Rough figures, taken from calculations and perturbed at random.

The electron injection barrier shift obtained with approximate HSE06 with spin–orbit coupling for As_Si at the a-Ni$_{0.50}$Si$_{0.50}$/Si contact (plane 2, site 3, 4 Si neighbours, sample 4) is about -0.50 eV.
This section concerns the Ga-doped a-Ti$_{0.62}$(Si,Ge)0.38/Si$_{0.5}$Ge$_{0.5}$ contact stack (sample 4, dopant substituted for Ge at site 6 of the amorphous film, local environment of 7 Ti and 2 Si), whose electron injection barrier shift in approximate HSE06 (VASP, unrelaxed) is about -0.07 eV.
In the case of In_Si at the a-Ti$_{0.50}$Si$_{0.50}$/Si contact (plane 3, site 2, 4 Si neighbours, sample 1), the electron injection barrier shift from approximate r2SCAN (VASP, relaxed) is about 0.49 eV.
Within approximate HSE06 (Ansatz, unrelaxed), the electron injection barrier shift for B for Si in the film (site 2, with 4 Ti and 2 Si as neighbours) at a contact of amorphous Ti0.50Si0.50 on Si, sample 14 comes to 0.00 eV.
The approximate r2SCAN (VASP, relaxed) prediction for the electron injection barrier shift of S for Ge in plane 3 (site 6, with 1 Ge and 3 Si as neighbours) at a contact of amorphous Ti0.50(Si,Ge)0.50 on Si0.5Ge0.5, wide sample 7 is -0.2 eV.
Estimated electron injection barrier shift for the P-doped a-Ti$_{0.50}$(Si,Ge)0.50/Si$_{0.5}$Ge$_{0.5}$ contact (sample 22, dopant on Ge site 3 in plane 5, with 2 Ge and 2 Si neighbors) (approximate r2SCAN (VASP, unrelaxed)): about -0.9 eV.
With approximate r2SCAN (VASP, relaxed, force limit: 0.01, spin orbit: False), the electron injection barrier shift for Sb_Si at the a-Mo$_{0.33}$Si$_{0.67}$/Si contact (plane 2, site 1, 4 Si neighbours, sample 4) is about -0.38 eV.
Checked the approximate HSE06 with spin–orbit coupling electron injection barrier shift for aluminum replacing silicon at site 1 (surrounded by 1 Ge and 3 Si) in atomic layer 1 of sample 3 of an amorphous Ti$_{0.33}$(Si,Ge)0.67 contact on Si$_{0.5}$Ge$_{0.5}$ and got 0.1 eV.
Note that the approximate HSE06 with spin–orbit coupling electron injection barrier shift for the Sb_Si impurity at film site 10 in wide sample 10 of the Si/a-Ti$_{0.50}$Si$_{0.50}$ interface (local coordination 4 Ti + 3 Si) is 0.07 eV.
Q: What is the approximate HSE06 with spin–orbit coupling electron injection barrier shift for Sb for Si in the film (site 5, with 6 Ti and 2 Si as neighbours) at a contact of amorphous Ti0.50Si0.50 on Si, sample 23? A: 0.2 eV.
